Estimates from a network trained on simulations for real and hypothetical materials (not simulated directly)

With ML-r2SCAN+U, we obtain for the Hf–S antisite pair in Hf1 N1 O1 S1 Y1 (P3m1) (charge: 0) an antisite pair formation energy (nearby sites) of 9.78 eV. Calculations on the Ag–Al antisite pair in Ag4 Al3 Ga2 (P3m1) (charge: 0) with ML-DFT-r2SCAN yield an antisite pair formation energy (nearby sites) of -0.02 eV. With ML-DFT-r2SCAN, we obtain for the Al–W antisite pair in Al1 O4 W1 (Cmcm) (charge: 0) an antisite pair formation energy (nearby sites) of 1.70 eV. Calculations on the V–K antisite pair in Ca1 K2 O7 V2 (P-1) (charge: 0) with ML-DFT-r2SCAN yield an antisite pair formation energy (nearby sites) of 4.71 eV.